Values estimated by a neural network for materials that may not exist:

Q: What does ML-DD-RSH-CAM with spin-orbit coupling give for Mg2NbTl3Se2S4 (P63/mmc)?
A: The estimated energy band gap is 0.99 eV.

Q: What does ML-r2SCAN+rVV10 give for a neutral phosphorus-site vacancy in orthorhombic BP$_{2}$SbSr$_{3}$ (P2$_{1}$2$_{1}$2$_{1}$) (P-rich conditions)?
A: The energy of formation is 3.41 eV.